Output of a DFT surrogate for known or invented materials

We ran ML-r2SCAN on AlSi3N5 (No. 19) and found that its I_IR of the strongest band is 1429 km/mol. When YInTe3Cd (P3m1) is calculated with ML-r²SCAN+rVV10 and HSE06, the I_IR of the strongest band is 491 km/mol. When ScMn7NbSi14O39 (No. 2) is calculated with ML-r2SCAN, the I_IR of the strongest band is 3950 km/mol. We ran ML-r2SCAN on SrMo2TeO9 (No. 4) and found that its I_IR of the strongest band is 1526 km/mol.